CaBi2ZrS6 (P-42m), at 300 K by ML-r²SCAN -> isotopically pure lattice thermal conductivity 1.49 W/(m K)
Mg3Ni3MnO8 (R-3m), at 300 K by ML-r²SCAN+U -> isotopically pure lattice thermal conductivity 14.3 W/(m K)
trigonal Li2CeP2 (No. 164) by ML-r²SCAN -> mean lattice thermal conductivity with one isotope of each element at 300 K by the Boltzmann equation in r2SCAN 10.1 W/(m K)
orthorhombic Sr2YAlS5 (No. 36), temperature: 300 by ML-r²SCAN+rVV10 -> mean lattice thermal conductivity with one isotope of each element at 300 K by the Boltzmann equation in r2SCAN 2.49 W/(m K)
tetragonal Mg2Zr3O8 (No. 122), absolute temperature 300 K by ML-r²SCAN+U -> isotopically pure lattice thermal conductivity 6.2 W/(m K)
orthorhombic Ti2O3F2 (No. 71), absolute temperature 300 K by ML-r²SCAN -> isotopically pure lattice thermal conductivity 6.4 W/(m K)
trigonal MgGeSO6 (No. 150), temperature: 300 by ML-r²SCAN -> mean lattice thermal conductivity with one isotope of each element at 300 K by the Boltzmann equation in r2SCAN 10.8 W/(m K)
trigonal SiSnSeO7 (No. 162) by ML-r²SCAN -> mean lattice thermal conductivity with one isotope of each element at 300 K by the Boltzmann equation in r2SCAN 20.3 W/(m K)
trigonal C26H36N4O6 (No. 147), temperature: 300 by ML-r²SCAN -> mean lattice thermal conductivity with one isotope of each element at 300 K by the Boltzmann equation in r2SCAN 1.38 W/(m K)
triclinic BiPtNbO6 (No. 2), absolute temperature 300 K by ML-r²SCAN -> isotopically pure lattice thermal conductivity 3.5 W/(m K)
monoclinic Mg3Be7H20 (No. 4), absolute temperature 300 K by ML-r²SCAN -> isotopically pure lattice thermal conductivity 3.5 W/(m K)
monoclinic ZnCd2S3 (No. 9) by ML-r²SCAN+rVV10 -> mean lattice thermal conductivity with one isotope of each element at 300 K by the Boltzmann equation in r2SCAN 7.5 W/(m K)